Estimated by a model fitted to DFT

{"compound": "La(001) on SiO2(101) (α-cristobalite structure)", "method": "estimated r2SCAN+rVV10", "remark": "this method failed a lab check: a work of adhesion's change between two substrates", "work of separation W_sep [J/m2]": 0.3}
{"compound": "rhombohedral Ni3C(01-12) on a NaCl-type NaI(110) substrate", "method": "estimated r2SCAN+rVV10", "remark": "this method failed a lab check: work of separation", "work of separation W_sep [J/m2]": 1}
{"compound": "orthorhombic RuB2(110) on a δ-TaNi3(010) substrate", "method": "estimated r2SCAN+rVV10", "work of separation W_sep [J/m2]": 4.5}
{"compound": "P21/m TaSe3(10-1) on Fm-3m YH2(111)", "method": "estimated r2SCAN+rVV10", "work of separation W_sep [J/m2]": 1.5}
{"compound": "orthorhombic Ag2GeO3(001) on a tetragonal SnO2(110) substrate", "method": "estimated r2SCAN+rVV10", "work of separation W_sep [J/m2]": 1.8}
{"compound": "TaN(10-10) (P-62m) on a monoclinic LuTaO4(010) substrate", "method": "estimated r2SCAN+rVV10", "remark": "this method failed a lab check: work of separation", "work of separation W_sep [J/m2]": 2}
{"compound": "PbFCl-type LaSF(101) on an orthorhombic Sb2Se3(101) substrate", "method": "estimated r2SCAN+rVV10", "work of separation W_sep [J/m2]": 0.9}
{"compound": "tetragonal ZnSiAs2(110) on a rhombohedral RbTbSe2(10-11) substrate", "method": "estimated r2SCAN+rVV10", "work of separation W_sep [J/m2]": 0.3}
{"compound": "monoclinic Nb6C5(021) on a cubic LaSe(100) substrate", "method": "estimated r2SCAN+rVV10", "work of separation W_sep [J/m2]": 1.6}
{"compound": "R3m BaTiO3(11-20) on P43212 Cu2S(101)", "method": "estimated r2SCAN+rVV10", "work of separation W_sep [J/m2]": 0.7}
{"compound": "P63/mmc Tl(10-11) on Pnnm OsSb2(110)", "method": "estimated r2SCAN+rVV10", "remark": "this method failed a lab check: work of separation", "work of separation W_sep [J/m2]": 1}
{"compound": "Zn(0001) on AlF3(10−10) (rhombohedral trifluoride structure)", "method": "estimated r2SCAN+rVV10", "remark": "this method failed a lab check: a work of adhesion's change between two substrates", "work of separation W_sep [J/m2]": 0.2}
{"compound": "P4/mmm MnGa(001) on Fm-3m KH(110)", "method": "estimated r2SCAN+rVV10", "remark": "this method failed a lab check: work of separation", "work of separation W_sep [J/m2]": 1}
{"compound": "B32 LiGa(111) on a rhombohedral PtTe(0001) substrate", "method": "estimated r2SCAN+rVV10", "work of separation W_sep [J/m2]": 0.8}
{"compound": "Ir(001) coating on ZrSi2(001) (C49 structure)", "method": "estimated r2SCAN+rVV10", "remark": "this method has passed no lab check, and failed one on pairs that react", "work of separation W_sep [J/m2]": 4.9}
{"compound": "P21/c Pt5Se4(001) on Cmc21 ZrGeTe4(010)", "method": "estimated r2SCAN+rVV10", "remark": "this method failed a lab check: work of separation", "work of separation W_sep [J/m2]": 0.4}
{"compound": "orthorhombic NbB(001) on an orthorhombic Rb2P3(001) substrate", "method": "estimated r2SCAN+rVV10", "remark": "this method failed a lab check: work of separation", "work of separation W_sep [J/m2]": 1.2}
{"compound": "Pm-3m BaSnO3(100) on R-3m Ba2NF(10-14)", "method": "estimated r2SCAN+rVV10", "work of separation W_sep [J/m2]": 2.8}
{"compound": "P-6m2 WN(10-10) on I4/mcm Mo2B(001)", "method": "estimated r2SCAN+rVV10", "work of separation W_sep [J/m2]": 3.6}
{"compound": "rhombohedral Ni3C(10-14) on a β-ZrMo2O8(001) substrate", "method": "estimated r2SCAN+rVV10", "remark": "this method failed a lab check: work of separation", "work of separation W_sep [J/m2]": 1.7}
{"compound": "tetragonal AgLaOS(001) on a tetragonal Si3Ge(110) [diamond structure (100)] substrate", "method": "estimated r2SCAN+rVV10", "work of separation W_sep [J/m2]": 2.4}
{"compound": "R-3c Cr2O3(0001) on Cmc21 Si2N2O(010)", "method": "estimated r2SCAN+rVV10", "work of separation W_sep [J/m2]": 2.6}
{"compound": "hexagonal YSi2(10-11) on a hexagonal Ru(10-11) substrate", "method": "estimated r2SCAN+rVV10", "work of separation W_sep [J/m2]": 3.9}
{"compound": "orthorhombic IrGe(001) on a tetragonal Cu2ZnGeS4(110) substrate", "method": "estimated r2SCAN+rVV10", "remark": "this method failed a lab check: work of separation", "work of separation W_sep [J/m2]": 1.4}